formula, space group, method, predicted smallest direct gap [eV]
orthorhombic Ag6Cl20Na4O5Se5, Cmcm, ML-HSE06 hybrid DFT, 3.1